Estimates, from a fitted model

# ML-estimated lattice constant a [Å]; ML-estimated Young's modulus [GPa]
P63/mmc YAlV | 5.301 118
P42/mnm K3BN2 | 5.923 32.6
R3c Cs3SmS3O12 | 10.72 32.1
P4/mmm LuGd2ClO4 | 4.492 118
Fm-3m Ca2ReS6P | 10.18 53
P4/nmm TbCuTl2 | 6.46 81
Fm-3m Gd0.75PTb0.25 | 5.807 136
Pm-3m EuH3Ni | 3.536 120